# Predictions of a model fitted to DFT for possibly hypothetical materials (not first-principles results)

compound & space group & case & functional & result \\
\hline
Ni$_{6}$Co$_{6}$As$_{5}$ & P4$_{2}$/nmc, no. 137 & - & ML-r²SCAN & ρ(300 K) 50 uOhm cm \\
Re$_{2}$Rb$_{4}$O$_{9}$ (010) surface & Pmc2$_{1}$, no. 26 & from the bulk band edges & ML-r²SCAN & ionization potential 4.8 eV \\